Estimates, from a fitted model

Columns: ML-estimated elastic constant C44 [GPa]; ML-estimated thermal conductivity κ [W/(cm K)]
Fe0.3Re0.7: 163 0.204
RbVRh: 5.3 0.156
Sr3CoTa2O9: 79 0.0230
Nb2Hg3Cl13: 9.0 0.0059
Y0.02Ca0.98: 14.5 1.32
SnSiO4: 75 0.196
TmW: 46.1 0.211
Mn0.95Fe0.05B2: 129 0.373
ErAsS4: 23.5 0.0223
Pt0.92Fe0.08: 92 0.330
KBaF3: 15.2 0.0242
Nd1.92Sr0.08CuO4: 57 0.0393
V0.67Cr0.33: 49.6 0.458
F2: 1.66 0.0233
NiZn2: 44.3 0.79
Hf0.93Yb0.07O1.909: 90 0.051
Se0.9S0.1: 15.4 0.0108
Be0.0073Al1.02Co0.834Ni0.1387: 130 0.55
Zn2In: 18.7 0.88
HoHfScS2O11: 55 0.0315
Zr2B0.9Nb0.1: 76 0.194
GaN0.98O0.02: 97 0.95
Pb3MgTa2O9: 76 0.0146
V0.61Ti0.39: 35.2 0.147
Er3Zn16Cu10: 52 0.374
Zr2SiNi2: 91 0.173
YCo2B2C [#139]: 59 0.258
Ca3Al2Ir3O12: 76 0.0484
CsLiCl2: 7.4 0.0077
Co3.97Ni0.03B6O13: 100 0.094
Zr2.9Si1.1: 69 0.075
Na2SCl6: 8.9 0.0098